Estimates for ideal, clean interfaces

crystal; theory; remark; W_sep [J m⁻²]
Pnma Cr3C(011) on Fm-3m LiBr(110); ML-estimated r2SCAN+rVV10; this method failed a lab check: work of separation; 1.12
hexagonal Hf(0001)/rhombohedral RbSmO2(0001) interface; ML-estimated r2SCAN+rVV10; this method failed a lab check: work of separation; 0.39